Rough figures, taken from calculations and perturbed at random.

For a system consisting of substitutional Au paired with a F interstitial in diamond cubic silicon, the approximate hybrid DFT (HSE06) E_bind (positive if bound) for (Au_Si-Fᵢ)⁺ formed from Au_Si⁰ + Fᵢ⁺ is about 0.59 eV.
For a F substitutional on O paired with a F interstitial in monoclinic zirconia (remark: F_O–F_i(+2) can rearrange into a lower defect; F_O–F_i can rearrange into a lower defect; F_i(+1) can rearrange into a lower defect; F_i can rearrange into a lower defect), we find the approximate hybrid DFT (HSE06) E_bind (positive if bound) for (F_O-Fᵢ)²⁺ formed from F_O⁺ + Fᵢ⁺ to be 0.4 eV.
The predicted E_bind (positive if bound) for (Li_Ga-Zn_Ga)⁻ formed from Li_Ga⁰ + Zn_Ga⁻ for a Li substitutional on Ga paired with a Zn substitutional on Ga in monoclinic gallium oxide, using approximate PBE0, is about -0.05 eV.
Evaluating the E_bind (positive if bound) for (V_O-V_Si)⁰ formed from V_O⁰ + V_Si⁰ for a vacancy of O next to a vacancy of Si in α-quartz SiO2 (P3221) with approximate DFT (r2SCAN) gives about 5.1 eV.
This section concerns a Mg substitutional on Hf paired with a N substitutional on O in monoclinic hafnium oxide (P2₁/c, monoclinic), whose E_bind (positive if bound) for (Mg_Hf-N_O)⁰ formed from Mg_Hf²⁻ + N_O²⁺ in approximate hybrid DFT (HSE06) is about 2.29 eV.
The approximate hybrid DFT (HSE06) E_bind (positive if bound) for (V_Zn-Hᵢ)²⁺ formed from V_Zn⁺ + Hᵢ⁺ for a Zn monovacancy paired with a H interstitial in monoclinic IGZO (P2/m, monoclinic, atomically ordered alloy) (remark: the host may rearrange around v_Zn–H_i(+2); a lower state of v_Zn–H_i(+2) may be missing; the host may rearrange around v_Zn(+1); a lower state of v_Zn(+1) may be missing) is 0.66 eV.
For a system consisting of a Sr substitutional on Hf paired with a Zr substitutional on Hf in orthorhombic hafnium oxide (Pca2₁, orthorhombic) (remark: the host may rearrange around Sr_Hf–Zr_Hf(+2); the host may rearrange around Sr_Hf(+2)), the approximate hybrid DFT (HSE06) E_bind (positive if bound) for (Sr_Hf-Zr_Hf)²⁺ formed from Sr_Hf²⁺ + Zr_Hf⁰ is about -0.49 eV.
For reference, the approximate hybrid DFT (HSE06) E_bind (positive if bound) for n-type limit, E_F = E_c for a Ca substitutional on Zr paired with a Si substitutional on Zr in monoclinic zirconia (P2₁/c, monoclinic) (remark: some electrons of Ca_Zr–Si_Zr(-3) may be the host's own; some electrons of Si_Zr(-2) may be the host's own) is about -0.08 eV.
What does approximate DFT (r2SCAN) give for the E_bind (positive if bound) for (Si_Zr-Ti_Zr)⁺ formed from Si_Zr⁺ + Ti_Zr⁰ of a Si substitutional on Zr paired with a Ti substitutional on Zr in monoclinic zirconia? 0.32 eV.
Method: approximate DFT (r2SCAN); property: E_bind (positive if bound) for (Al_Si-Te_Si)⁺ formed from Al_Si⁻ + Te_Si²⁺; structure: substitutional Al paired with substitutional Te in diamond cubic silicon; value: 1.2 eV.
Density functional theory with approximate hybrid DFT (HSE06) puts the E_bind (positive if bound) for (Be_Si-Mg_Si)²⁻ formed from Be_Si⁻ + Mg_Si⁻ for a Be substitutional on Si paired with a Mg substitutional on Si in 4H-silicon carbide at about 0.02 eV.
Applied to a Ge substitutional on La paired with an O monovacancy in hexagonal lanthanum oxide, approximate PBE0 gives the E_bind (positive if bound) for (Ge_La-V_O)⁺ formed from Ge_La⁻ + V_O²⁺ as 1.2 eV.
The table lists the approximate PBE0 E_bind (positive if bound) for (Be_Ga-Ge_Ga)⁰ formed from Be_Ga⁻ + Ge_Ga⁺ for Be on Ga's site next to Ge on Ga's site in beta-Ga2O3 (C2/m) as about 0.5 eV.
